Estimates, from a fitted model

# ML-estimated thermal conductivity k [W m⁻¹ K⁻¹]; ML-estimated volume per atom [Å³]; ML-estimated highest phonon frequency [cm-1]; ML-estimated polycrystalline bulk modulus [gigapascals]
ordered HgTe0.75Se0.25 (space group P-4m2, #115) 0.99 32.3 159 45.2
Ba1 La1 O1 Se1 (space group P4/nmm, #129) 10.5 25.5 388 60
Rb3FeS3 (rubidium iron sulfide) 1.02 30.6 375 20.6
KLaGe0.1Ti1.9O6 2.18 12.39 863 139
NaTb4AuSe8 (sodium terbium gold selenide) 0.73 24.2 247 61
B3 Er1 O10 Sr4 1.56 13.47 1335 81
Nb4SnO8 (niobium tin oxide) 2.34 13.13 770 137
CsCd1.94Zn0.06As2 (cesium cadmium zinc arsenide) 0.99 28.7 197 30.2
KLu2NdS5 (potassium lutetium neodymium sulfide) 1.59 24.9 331 55
RbCr2F13 1.08 14.69 833 12.9
Ca0.07La0.93B6 89 10.29 1186 171
Li0.68Al0.75Te2Ag0.3In0.25 (space group I-42d, #122) 0.99 29.7 393 32.4
ZrCuNiO4 (zirconium copper nickel oxide) 3.77 10.84 723 151
Hf0.08Ru0.92S1.95 (hafnium ruthenium sulfide) 11.2 15.06 457 179
BaFe2As0.4P1.6 3.34 18.56 380 79
K2Ta6TiO18 (potassium tantalum titanium oxide) 2.13 13.43 990 133
HoGa2Ni (space group P4/nmm) 20.8 17.08 259 101
Ba3 Ge1 Te5 (space group Pnma, #62) 0.66 37.1 215 26.0
KMn4As3 4.11 21.5 261 36.5
LaCo4As12 4.24 17.16 310 120
Cd3P0.2N1.8 (space group Ia-3, #206) 4.70 16.07 509 109